Estimated by a model fitted to DFT

sapphire (aluminum(III) oxide), P–N complex (PO–NO)
functional: ML-DFT-HSE06
remark: shallow levels aren't counted
(2+/+) CTL above the VBM: 2.66 eV

4H-carborundum, Cl–As complex (ClSi–AsSi)
functional: ML-predicted DFT-HSE06
Eb (As_Si^• + Cl_Si′′ -> (As_Si-Cl_Si)′, positive = bound): 1.18 eV